Properties predicted by machine learning for possibly hypothetical materials (not simulated directly).

With ML-r²SCAN+rVV10, we obtain for 3C-Ag (100)/cubic ZnTe (110) (remark: this method failed a lab check) a work of separation of 0.84 J m-2.

With ML-r²SCAN+rVV10, we obtain for tetragonal BaTiO3 (210)/rhombohedral TlBiS2 (0001) (remark: this method failed a lab check) a work of separation of 0.60 J m-2.

Calculations on hexagonal SrPd5 (0001)/cubic ScAs (100) with ML-r²SCAN+rVV10 (remark: this method failed a lab check) yield a work of separation of 2.53 J m-2.

With ML-r²SCAN+rVV10, we obtain for orthorhombic perovskite SrNbO3 (010)/D0a Cu3Al (001) (remark: this method failed a lab check) a work of separation of 1.92 J m-2.

With ML-r²SCAN+rVV10, we obtain for cubic LaTe (100)/trigonal Te (10-10) (remark: this method failed a lab check) a work of separation of 1.42 J m-2.

Calculations on Im-3m Li(100) on Fm-3m Cu(100), fit 3 with ML-r²SCAN+rVV10 (remark: this method failed a lab check) yield a work of separation of 1.99 J m-2.

Calculations on trigonal BeF2 (10-11)/cuprite Cu2O (110) with ML-r²SCAN+rVV10 (remark: this method failed a lab check) yield a work of separation of 0.89 J m-2.

With ML-r²SCAN+rVV10, we obtain for cubic MgAg (100)/cubic BaSe (100) (remark: this method failed a lab check) a work of separation of 0.71 J m-2.

Calculations on rhombohedral Sb (0001)/cubic BP (110) with ML-r²SCAN+rVV10 (remark: this method failed a lab check) yield a work of separation of 0.60 J m-2.

Calculations on Fddd TiSi2(111) on I4/mmm Ca2ZnN2(001) with ML-r²SCAN+rVV10 (remark: this method failed a lab check) yield a work of separation of 1.24 J m-2.

Calculations on P3121 BeF2(10-11) on Cmce Ba2PdF6(100) with ML-r²SCAN+rVV10 (remark: this method failed a lab check) yield a work of separation of 1.13 J m-2.

With ML-r²SCAN+rVV10, we obtain for orthorhombic Nb3B4 (001)/cubic BP (110) (remark: this method failed a lab check) a work of separation of 3.53 J m-2.

Calculations on tetragonal BiOF (001)/orthorhombic SrZnO2 (001) with ML-r²SCAN+rVV10 (remark: this method failed a lab check) yield a work of separation of 1.12 J m-2.

Calculations on trigonal CaMg2As2 (0001)/orthorhombic NiSi (011) with ML-r²SCAN+rVV10 (remark: this method failed a lab check) yield a work of separation of 1.56 J m-2.

Calculations on cubic MgSe (100)/pyroxene-type BiGaO3 (001) with ML-r²SCAN+rVV10 (remark: this method failed a lab check) yield a work of separation of 0.93 J m-2.

With ML-r²SCAN+rVV10, we obtain for H-phase Ti2AlN (0001)/cubic SrS (100) (remark: this method failed a lab check) a work of separation of 1.22 J m-2.

With ML-r²SCAN+rVV10, we obtain for orthorhombic SrGd2O4 (100)/hexagonal CuAlO2 (10-10) (remark: this method failed a lab check) a work of separation of 0.76 J m-2.

Calculations on Pnma Sr2Sn(100) on R-3m NaInSe2(11-20) with ML-r²SCAN+rVV10 (remark: this method failed a lab check) yield a work of separation of 1.13 J m-2.

With ML-r²SCAN+rVV10, we obtain for orthorhombic ScAlN2 (110) [wurtzite (10-10)]/cubic MgAl2O4 (110) (remark: this method failed a lab check) a work of separation of 2.20 J m-2.

With ML-r²SCAN+rVV10, we obtain for Fm-3m K2SiF6(110) on P6/mmm TaB2(10-11), fit 4 (remark: this method failed a lab check) a work of separation of 0.41 J m-2.

With ML-r²SCAN+rVV10, we obtain for R-3 Pd20Te7(10-11) on Im-3m Cr(110), fit 2 (remark: this method failed a lab check) a work of separation of 3.48 J m-2.

Calculations on Pm-3m TmTl(111) on P63mc MgS(11-20) with ML-r²SCAN+rVV10 (remark: this method failed a lab check) yield a work of separation of 1.06 J m-2.

Calculations on orthorhombic CuSe2 (010)/InSe (0001) (P63/mmc) with ML-r²SCAN+rVV10 (remark: this method failed a lab check) yield a work of separation of 0.26 J m-2.

With ML-r²SCAN+rVV10, we obtain for R-3m Y2C(10-14) on Fm-3m Pt(110) (remark: this method failed a lab check) a work of separation of 4.56 J m-2.